GeBeS$_2$ (space group P2$_1$/c, monoclinic) | ML-r²SCAN | hole polaron mass: 0.97 m_e